ML-r²SCAN gives Nb3LuO9 (space group #62) a hole effective mass mp* of 3 m_e.

ML-r²SCAN predicts that Cs3PH4 (space group #107) has a hole effective mass mp* of 1.1 m_e.

ML-r2SCAN+rVV10 predicts that In3ScSe6 (space group #1) has a hole effective mass mp* of 1.1 m_e.

ML-r²SCAN predicts that Li12Ca3Ti6Ge4O29 (space group P21) has a hole effective mass mp* of 7 m_e.

ML-r²SCAN gives Ag6Y4Ba6Te3O30 (space group #1) a hole effective mass mp* of 5 m_e.

ML-r²SCAN gives Ti2KLa5O7Se5 (space group #62) a hole effective mass mp* of 1.3 m_e.

ML-r²SCAN predicts that Co2BiAsO6 (space group #146) has a hole effective mass mp* of 5 m_e.

ML-r2SCAN+U gives Mg2Ge4O9 (space group P-3c1) a hole effective mass mp* of 1.6 m_e.

ML-r²SCAN gives CdCaRb2F6 (space group #139) a hole effective mass mp* of 2.3 m_e.

ML-r2SCAN+rVV10 gives C10H10Br6N2O2U (space group #2) a hole effective mass mp* of 9 m_e.

ML-r²SCAN predicts that GaCoY3Te7 (space group #173) has a hole effective mass mp* of 1.1 m_e.

ML-r²SCAN gives YLi3As2 (space group #164) a hole effective mass mp* of 0.32 m_e.

ML-r²SCAN predicts that Rb2K3AtO6 (space group #12) has a hole effective mass mp* of 11 m_e.

ML-r²SCAN gives CdNbErGd2Ba3O11 (space group #2) a hole effective mass mp* of 2.4 m_e.

ML-r2SCAN+rVV10 gives FrP4O6Cl (space group #156) a hole effective mass mp* of 2.0 m_e.

ML-r²SCAN predicts that CsPbBF4Cl2 (space group #115) has a hole effective mass mp* of 1.2 m_e.